Every entry in this file is a machine-learned estimate of what the listed functional would return, not a calculated or measured result. Some random noise has been added.

When interstitial Zn added to the vacancy-dopant cluster S4V in Ge (Fd-3m) is treated with ML-HSE06, the sequential binding energy (energy with which the preformed neutral cluster holds one further neutral interstitial) is 1.6 eV.
Evaluating the defect-pair binding energy (all species neutral, positive for attraction) for one Hf atom in an interstitial position and an extra B atom between lattice sites on neighbouring sites in Si (Fd-3m) with ML-HSE06 gives 2.22 eV.
In ML-HSE06, the sequential binding energy (energy with which the preformed neutral cluster holds one further neutral interstitial) associated with Ru at an interstitial site added to a cluster of two Bi substituted next to a vacancy in Si (Fd-3m) is 2.3 eV.
According to ML-HSE06, the neutral-pair binding energy for a pair of adjacent defects in SiGe (F-43m) comprising the Li interstitial and one Sn atom in place of a host Si atom equals 0.43 eV.
We consider the In2BiV cluster in Si (Fd-3m) (remark: all defects neutral), for which the ML-HSE06 total cluster binding energy is 4.99 eV.
The entry for the Au_i defect adjacent to In on the Ge sublattice in SiGe, ordered as zinc blende (the real alloy is random) records the ML-HSE06 binding energy (neutral pair relative to its separate neutral parts, positive if bound) as about 1.2 eV.
If ML-HSE06 is used for the O interstitial adjacent to an interstitial N atom in Si (Fd-3m) (remark: all defects neutral), the resulting defect-pair binding energy is 0.9 eV.
Entry for a complex of one vacancy and two B on adjoining lattice sites in silicon after capturing one S atom in an interstitial position (remark: all defects neutral): ML-HSE06 interstitial-to-cluster binding energy = 5.7 eV.
Note that the ML-HSE06 interstitial trapping energy (energy before capture minus energy after, neutral charge states throughout) for the Mo_i defect trapped by a single Mg4V defect in Ge is about 2.3 eV.
Going by ML-HSE06, the binding energy (neutral pair relative to its separate neutral parts, positive if bound) for a complex of an extra Co atom between lattice sites and a substitutional W atom at nearest-neighbour separation in Ge (Fd-3m) should be about 1.8 eV.
According to ML-HSE06, the binding energy (drop in energy from two distant neutral defects to one neutral pair) for the Ga-on-Ge substitution as a nearest neighbour of Sn at a site normally held by Ge in SiGe, ordered as zinc blende (the real alloy is random) equals 0.2 eV.
For the defect in silicon made by adding interstitial Zn to a cluster of four Al substituted next to a vacancy (remark: all defects neutral), the ML-HSE06 incremental interstitial binding energy is about 2.0 eV.
The predicted binding energy (energy released when two neutral defects form a neutral pair) for one Zn atom in an interstitial position in the first coordination shell of Ta substituting for Si in Si (Fd-3m), using ML-HSE06, is about 1.6 eV.
Note that the ML-HSE06 stepwise interstitial binding energy for Ge (Fd-3m) containing B at an interstitial site attached to the B2V complex (remark: all defects neutral) is 5.24 eV.
